ML-r²SCAN with hybrid band edges gives amorphous In2Hf2O7 on GaN (remark: a learned potential made the glass; this method failed a lab check) a CBO (In₂Hf₂O₇ − GaN) of -0.20 eV.
ML-r²SCAN with hybrid band edges predicts that amorphous magnesium pyrophosphate/silicon (remark: a learned potential made the glass; this method failed a lab check) has a CBO (Mg₂P₂O₇ − Si) of 3.19 eV.
ML-r²SCAN with hybrid band edges predicts that amorphous V0.6Zr0.4O2.3 on 3C-SiC (remark: a learned potential made the glass; this method failed a lab check) has a CBO (V₀.₆Zr₀.₄O₂.₃ − 3C-SiC) of 0.76 eV.
ML-r²SCAN with hybrid band edges gives amorphous Hf0.6Zr0.4O2 on monolayer WSe2 (remark: a learned potential made the glass; this method failed a lab check) a CBO (Hf₀.₆Zr₀.₄O₂ − WSe₂) of 1.31 eV.
ML-r²SCAN with hybrid band edges predicts that amorphous Ta₀.₉Hf₀.₁O₂.₄₅/1L tungsten disulfide (remark: a learned potential made the glass; this method failed a lab check) has a CBO (Ta₀.₉Hf₀.₁O₂.₄₅ − WS₂) of 0.72 eV.
ML-r²SCAN with hybrid band edges gives amorphous Sr₀.₇La₀.₃O₁.₁₅/4H-SiC (remark: a learned potential made the glass; this method failed a lab check) a CBO (Sr₀.₇La₀.₃O₁.₁₅ − 4H-SiC) of -0.56 eV.
ML-r²SCAN with hybrid band edges predicts that amorphous Sc₂Sn₂O₇/SiGe₃ (remark: a learned potential made the glass; this method failed a lab check) has a CBO (Sc₂Sn₂O₇ − SiGe₃) of 0.48 eV.
ML-r²SCAN with hybrid band edges predicts that amorphous Al0.7Si0.3O1.2N0.3 on Si (remark: a learned potential made the glass; this method failed a lab check) has a CBO (Al₀.₇Si₀.₃O₁.₂N₀.₃ − Si) of 1.60 eV.
ML-r²SCAN with hybrid band edges gives amorphous HoN₀.₃₉O₀.₉₁/4H-SiC (remark: a learned potential made the glass; this method failed a lab check; 4f levels left out) a CBO (Ho₁O₀.₉₁N₀.₃₉ − 4H-SiC) of -0.41 eV.
ML-r²SCAN with hybrid band edges gives amorphous Hf₀.₇Ga₀.₃O₁.₈₅/gallium nitride (remark: a learned potential made the glass; this method failed a lab check) a CBO (Hf₀.₇Ga₀.₃O₁.₈₅ − GaN) of 1.66 eV.
ML-r²SCAN with hybrid band edges predicts that amorphous Zn₀.₇La₀.₃O₀.₈₄N₀.₂₁/4H-SiC (remark: a learned potential made the glass; this method failed a lab check) has a CBO (Zn₀.₇La₀.₃O₀.₈₄N₀.₂₁ − 4H-SiC) of -1.15 eV.
ML-r²SCAN with hybrid band edges predicts that amorphous indium niobate/1L molybdenum ditelluride (remark: a learned potential made the glass; this method failed a lab check) has a CBO (InNbO₄ − MoTe₂) of 0.01 eV.
ML-r²SCAN with hybrid band edges gives amorphous P₀.₇Mg₀.₃O₂.₀₅/Si₃Ge (remark: a learned potential made the glass; this method failed a lab check) a CBO (P₀.₇Mg₀.₃O₂.₀₅ − Si₃Ge) of 3.81 eV.
ML-r²SCAN with hybrid band edges predicts that amorphous Al₀.₈B₀.₂O₁.₀₉N₀.₂₇/gallium nitride (remark: a learned potential made the glass; this method failed a lab check) has a CBO (Al₀.₈B₀.₂O₁.₀₉N₀.₂₇ − GaN) of 2.72 eV.
ML-r²SCAN with hybrid band edges predicts that amorphous Ti0.9Si0.1O2 on monolayer WS2 (remark: a learned potential made the glass; this method failed a lab check) has a CBO (Ti₀.₉Si₀.₁O₂ − WS₂) of 0.11 eV.
ML-r²SCAN with hybrid band edges predicts that amorphous Al₀.₅B₀.₅O₀.₆N₀.₆/1L molybdenum disulfide (remark: a learned potential made the glass; this method failed a lab check) has a CBO (Al₀.₅B₀.₅O₀.₆N₀.₆ − MoS₂) of 2.37 eV.
ML-r²SCAN with hybrid band edges gives amorphous phosphorus pentoxide/InAlAs₂ (remark: a learned potential made the glass; this method failed a lab check) a CBO (P₂O₅ − InAlAs₂) of 3.48 eV.
ML-r²SCAN with hybrid band edges predicts that amorphous Nb₀.₇Si₀.₃O₂.₃₅/InGaAs₂ (remark: a learned potential made the glass; this method failed a lab check) has a CBO (Nb₀.₇Si₀.₃O₂.₃₅ − InGaAs₂) of 1.63 eV.
ML-r²SCAN with hybrid band edges gives amorphous Al₀.₉Ti₀.₁O₁.₅₅/1L tungsten disulfide (remark: a learned potential made the glass; this method failed a lab check) a CBO (Al₀.₉Ti₀.₁O₁.₅₅ − WS₂) of 1.48 eV.
ML-r²SCAN with hybrid band edges gives amorphous Tb₀.₉Ho₀.₁O₀.₉₁N₀.₃₉/gallium nitride (remark: a learned potential made the glass; this method failed a lab check; 4f levels left out) a CBO (Tb₀.₉Ho₀.₁O₀.₉₁N₀.₃₉ − GaN) of 0.74 eV.
ML-r²SCAN with hybrid band edges predicts that amorphous Ga₀.₉Zn₀.₁O₁.₄₅/gallium nitride (remark: a learned potential made the glass; this method failed a lab check) has a CBO (Ga₀.₉Zn₀.₁O₁.₄₅ − GaN) of 0.30 eV.
ML-r²SCAN with hybrid band edges gives amorphous Hf0.7Si0.3O1.71N0.19 on GaN (remark: a learned potential made the glass; this method failed a lab check) a CBO (Hf₀.₇Si₀.₃O₁.₇₁N₀.₁₉ − GaN) of 2.22 eV.
ML-r²SCAN with hybrid band edges gives amorphous P₀.₇Si₀.₃O₂.₃₅/4H-SiC (remark: a learned potential made the glass; this method failed a lab check) a CBO (P₀.₇Si₀.₃O₂.₃₅ − 4H-SiC) of 4.49 eV.
ML-r²SCAN with hybrid band edges predicts that amorphous NdInO3 on Si (remark: a learned potential made the glass; this method failed a lab check; 4f levels left out) has a CBO (NdInO₃ − Si) of 0.02 eV.
ML-r²SCAN with hybrid band edges predicts that amorphous B0.9Er0.1O1.5 on monolayer MoS2 (remark: a learned potential made the glass; this method failed a lab check; 4f levels left out) has a CBO (B₀.₉Er₀.₁O₁.₅ − MoS₂) of 3.39 eV.
ML-r²SCAN with hybrid band edges gives amorphous Tm₀.₇Si₀.₃N₁.₁/4H-SiC (remark: a learned potential made the glass; this method failed a lab check; 4f levels left out) a CBO (Tm₀.₇Si₀.₃N₁.₁ − 4H-SiC) of 0.04 eV.
ML-r²SCAN with hybrid band edges gives amorphous Sc₀.₉Si₀.₁O₁.₅₅/Ge₇Sn (remark: a learned potential made the glass; this method failed a lab check) a CBO (Sc₀.₉Si₀.₁O₁.₅₅ − Ge₇Sn) of 3.25 eV.
ML-r²SCAN with hybrid band edges predicts that amorphous Mn₀.₆Hf₀.₄O₁.₄/4H-SiC (remark: a learned potential made the glass; this method failed a lab check) has a CBO (Mn₀.₆Hf₀.₄O₁.₄ − 4H-SiC) of 0.15 eV.
ML-r²SCAN with hybrid band edges gives amorphous Ti1O1.45N0.36 on GaAs (remark: a learned potential made the glass; this method failed a lab check) a CBO (Ti₁O₁.₄₅N₀.₃₆ − GaAs) of 0.31 eV.
ML-r²SCAN with hybrid band edges gives amorphous Ge₂O₃/gallium nitride (remark: a learned potential made the glass; this method failed a lab check) a CBO (Ge₂O₃ − GaN) of 0.98 eV.
ML-r²SCAN with hybrid band edges gives amorphous Ta0.8Y0.2S2.3 on 4H-SiC (remark: a learned potential made the glass; this method failed a lab check) a CBO (Ta₀.₈Y₀.₂S₂.₃ − 4H-SiC) of 0.29 eV.
ML-r²SCAN with hybrid band edges predicts that amorphous Ba0.7Ta0.3O1.45 on Ge7Sn (remark: a learned potential made the glass; this method failed a lab check) has a CBO (Ba₀.₇Ta₀.₃O₁.₄₅ − Ge₇Sn) of 2.74 eV.